ML-r2SCAN gives HfCo2Cu intermetallic in R-3m, no. 166 a compression modulus of 166 GPa.

ML-r²SCAN+rVV10 predicts that Cu2HgSn2O4 in P2/m has a compression modulus of 60 GPa.

ML-r²SCAN+rVV10 predicts that Sr4Sb2O in I4mm has a compression modulus of 43.6 GPa.

ML-r2SCAN gives GdMnFe2Al2 intermetallic in P6/mmm, no. 191 a compression modulus of 96 GPa.